ordered Tl2Se0.5S0.5 [#12] was studied in ML-r²SCAN+rVV10, where its B0 equals 21.6 GPa.

Within ML-r²SCAN, ordered Lu3Al1.5Ga4.5RhO2 [#123] is found to have a B0 of 112 GPa.

intermetallic TiCuPtGa [#12] was studied in ML-r²SCAN, where its B0 equals 174 GPa.

Within ML-r²SCAN, tantalum selenide (Ta5Se8) [#12] is found to have a B0 of 73 GPa.

Within ML-r²SCAN, AcCa2SbO6 [#7] is found to have a B0 of 130 GPa.

cobalt nickel indium nitride (Co2NiInN) [#123] was studied in ML-r²SCAN, where its B0 equals 196 GPa.

Within ML-r²SCAN+rVV10, Al2Os3Ru3MgSi7 [#2] is found to have a B0 of 213 GPa.

Within ML-r²SCAN, TiZn3Sb2Pt2 [#128] is found to have a B0 of 113 GPa.

Within ML-r²SCAN, intermetallic MgFe3Pd4 [#174] is found to have a B0 of 150 GPa.

CdTaSi2N4 [P-6m2] was studied in ML-r²SCAN, where its B0 equals 155 GPa.

Ru2Ni2InNb2Ti [#123] was studied in ML-r²SCAN, where its B0 equals 202 GPa.

Within ML-r²SCAN, InTlTa2Ba4CO14 [#8] is found to have a B0 of 131 GPa.

Within ML-r²SCAN, yttrium rhodium indium nitride (Y3Rh2In2N3) [#166] is found to have a B0 of 135 GPa.

Within ML-r²SCAN+rVV10, WCu2Nb2Ta4Se18 [#12] is found to have a B0 of 38.2 GPa.

Within ML-r²SCAN+rVV10, Si5S8 [#63] is found to have a B0 of 17.5 GPa.

Within ML-r²SCAN, Sc4C2BiSb [#187] is found to have a B0 of 100 GPa.

magnesium beryllium fluoride (MgBeF4) [#63] was studied in ML-r²SCAN, where its B0 equals 65 GPa.

Ir9Co6Al5Ti4Sc6 [#129] was studied in ML-r²SCAN, where its B0 equals 183 GPa.

Within ML-r²SCAN+rVV10, V3Te9H2Pd2 [#123] is found to have a B0 of 34.1 GPa.

Cu3CrP4O16 [#190] was studied in ML-r²SCAN+U, where its B0 equals 69 GPa.

Within ML-r²SCAN, calcium tin niobium nitride (CaSnNbN3) [#9] is found to have a B0 of 62 GPa.

Within ML-r²SCAN, Y2RuZnC [P4/mmm] is found to have a B0 of 115 GPa.

Within ML-r²SCAN, potassium cerium bromide (KCeBr5) [#15] is found to have a B0 of 12.1 GPa.

praseodymium palladium germanide (PrPd2Ge2) [#8] was studied in ML-PBEsol, where its B0 equals 120 GPa.